Neural-network predictions for known or invented materials

ML-r²SCAN+rVV10 run on V3B [Pnma], (111) slab finished: work function = 3.95 eV